These calculated values have been blurred a little, so none is exact.

The predicted upper bound on the 3D migration barrier for sodium diffusing interstitially in wurtzite zinc monoxide (P6₃mc, singly positive), using approximate r2SCAN, is about 1.1 eV.
Approximate r2SCAN puts the metastable (0/1-) level relative to the valence band maximum for substitutional fluorine on the oxygen site adjacent to the oxygen self-interstitial in cubic yttrium(III) oxide (Ia-3) (remark: the host may rearrange around F_O–O_i(0); F_O–O_i(-1) has rearranged away from the named sites) at about -0.4 eV.
According to approximate HSE06 + spin-orbit coupling, the conduction band offset (InSb relative to In₀.₄₃₇₅Ga₀.₅₆₂₅Sb) for an In₀.₄₃₇₅Ga₀.₅₆₂₅Sb/InSb heterostructure on a (001) In₀.₆₈₇₅Al₀.₃₁₂₅Sb substrate (remark: a layer has next to no gap) equals about 0.08 eV.
The approximate HSE06 metastable (1+/0) level's depth below the conduction band minimum for an oxygen vacancy adjacent to hydrogen at an interstitial site in cubic yttrium(III) oxide (Ia-3) (remark: the atom fills the vacancy) is about 0.53 eV.
For the (2+/1+) level relative to the valence band maximum for substitutional nitrogen on the oxygen site adjacent to substitutional nitrogen on the oxygen site in ordered Hf₀.₅Zr₀.₅O₂ (Pc, ordered mixed crystal), the approximate HSE06 value is 2.17 eV.
If approximate r2SCAN+rVV10 with HSE06 band edges is used for a bilayer with PbBi₂Te₄ on top of GaTe (remark: this method failed a lab check: barrier for holes), the resulting valence band offset (GaTe relative to PbBi₂Te₄) is 0.17 eV.
